Machine-learning estimates for materials that may not exist:

We ran ML-r²SCAN on Ta5RhW2C4 (R3) and found that its rms Fermi velocity is 2.99 ×10⁵ m/s.